Rough figures, taken from calculations and perturbed at random

## hafnium zirconate (HfZrO4) [Pc], Si-on-Hf substitution (Si_Hf), alloy in an ordered configuration
approximate HSE06 results
remark: some electrons of Si_Hf(-2) may be the host's own
transition level above valence band (-1/-2): 4.35 eV

## alpha-quartz germanium oxide [P3121], complex of a Hf-on-Ge substitution and a Ge vacancy (Hf_Ge–V_Ge)
approximate HSE06 results
remark: the host may rearrange around Hf_Ge–v_Ge(+2); the host may rearrange around Hf_Ge–v_Ge(+1); a lower state of Hf_Ge–v_Ge(+2) may be missing
transition level above valence band (+2/+1): 0.36 eV

## beta-trisilicon tetranitride, Hf-on-Si substitution (Hf_Si)
approximate HSE06 results
remark: some electrons of Hf_Si(-2) may be the host's own
transition level above valence band (-1/-2): 5.07 eV

## α-aluminium oxide [R-3c], complex of a F-on-O substitution and an interstitial H atom (F_O–H_i)
approximate HSE06 results
transition level above valence band (+2/0): 4.8 eV

## 4H-SiC [P63mc], B on Si's site next to interstitial C
approximate HSE06 results
transition level above valence band (0/-1): 3.25 eV

## α-quartz silicon dioxide [P3221], complex of an As-on-Si substitution and a Ga-on-Si substitution (As_Si–Ga_Si)
approximate HSE06 results
transition level above valence band (0/-2): 5.23 eV

## zinc-blende CdTe [F-43m], P on Te's site next to a vacancy of Cd
approximate HSE06 results
remark: P_Te–v_Cd(+3) can rearrange into a lower defect; the host may rearrange around P_Te–v_Cd(+1); P_Te–v_Cd can rearrange into a lower defect
transition level above valence band (+3/+1): 0.55 eV

## wurtzite gallium(III) nitride [P63mc], complex of a Cd-on-Ga substitution and a Fe-on-Ga substitution (Cd_Ga–Fe_Ga)
approximate HSE06 results
transition level above valence band (0/-1): 0.55 eV

## cuprite (dicopper oxide), complex of a Cl-on-O substitution and a Mg-on-Cu substitution (Cl_O–Mg_Cu)
approximate HSE06 results
remark: Cl_O–Mg_Cu(0) can rearrange into a lower defect; Cl_O–Mg_Cu can rearrange into a lower defect
transition level above valence band (0/-1): 1.87 eV

## wurtzite AlN [P63mc], O on N's site next to interstitial N
approximate HSE06 results
remark: O_N–N_i(+3) is lower with its parts further apart; the host may rearrange around O_N–N_i(+3); O_N–N_i(+2) is lower with its parts further apart; the host may rearrange around O_N–N_i(+2)
transition level above valence band (+3/+2): 0.17 eV

## monoclinic hafnium dioxide [P21/c], complex of a N-on-O substitution and a Si-on-Hf substitution (N_O–Si_Hf)
approximate HSE06 results
transition level above valence band (+3/+2): 2.54 eV

## B1 magnesia, complex of an O vacancy and an O vacancy (V_O–V_O)
approximate HSE06 results
transition level above valence band (+4/+3): 1.6 eV

## rhombohedral lanthanum aluminum oxide [R-3c], Ca-on-La substitution (Ca_La)
approximate HSE06 results
transition level above valence band (0/-1): 0.12 eV